Surrogate-model predictions for possibly hypothetical materials (not calculations)

NaMn3AlO8 (P21), (10-1) surface
functional: ML-DFT-r2SCAN
surface energy: 1.09 J m⁻²